Surrogate-model predictions

## α-Al2O3 [R-3c], single Sn atom replacing Al with Mo at a site normally held by Al as its nearest neighbour
estimated HSE06 results
remark: shallow levels aren't counted
position of the -1/-2 level above the VBM: 6.65 eV

## rutile SnO2, Na on Sn's site next to interstitial Fe
ML-predicted HSE06 results
remark: shallow levels aren't counted
+2/+1 level relative to the VBM: 0.27 eV

## diamond cubic Si [Fd-3m], nearest-neighbour pair of an extra Mn atom between lattice sites and the Cu_i defect
ML-HSE06 results
remark: shallow levels aren't counted
ε(+1/0) above the valence band maximum: 0.7 eV